Learned estimates of DFT results for possibly hypothetical materials

TiGa2O2 in P21, no. 4 | ML-r2SCAN | reflectance (650 nm) 52.9 %
Y10Sc6Cu3Si3Pt6 in Cmmm, no. 65 | ML-r2SCAN+rVV10 | reflectance (650 nm) 51.8 %